Values estimated by a neural network for possibly hypothetical materials (not first-principles results):

formula; symmetry; functional; g(E_F) [per eV per atom]
Sr₇CuSn₁₅Ru₄; #66; ML-r²SCAN; 0.458